Neural-network predictions (not first-principles results).

Task: estimate the ML-r2SCAN+rVV10 with HSE06 band edges result for monolayer Sb2Te3 on HfN(100) (remark: this method failed a lab check).
Answer: Schottky barrier to the conduction band -0.4 eV

Q: What does ML-r2SCAN+rVV10 with HSE06 band edges give for the Pt₃Sn(111)/ML WSi₂N₄ contact (remark: this method failed a lab check)?
A: The Schottky barrier to the conduction band is 1.6 eV.

Q: What does ML-r2SCAN+rVV10 with HSE06 band edges give for monolayer BiOBr on TaSe2 (remark: this method failed a lab check)?
A: The Schottky barrier to the conduction band is 0.7 eV.

Q: What does ML-r2SCAN+rVV10 with HSE06 band edges give for the CoSi₂(111)/ML WS₂ contact (remark: this method failed a lab check)?
A: The Schottky barrier to the conduction band is 1.3 eV.

Q: What does ML-r2SCAN+rVV10 with HSE06 band edges give for the Os(101̄0)/ML SnS₂ contact (remark: this method failed a lab check)?
A: The Schottky barrier to the conduction band is 0.8 eV.

Task: estimate the ML-r2SCAN+rVV10 with HSE06 band edges result for the ZrSiS/ML PbI₂ contact (remark: this method failed a lab check).
Answer: Schottky barrier to the conduction band 0.6 eV

Task: estimate the ML-r2SCAN+rVV10 with HSE06 band edges result for monolayer SnS on VTe2 (remark: this method failed a lab check).
Answer: Schottky barrier to the conduction band 1.6 eV

Q: What does ML-r2SCAN+rVV10 with HSE06 band edges give for monolayer BiOI on NbN(100) (remark: this method failed a lab check)?
A: The Schottky barrier to the conduction band is -0.8 eV.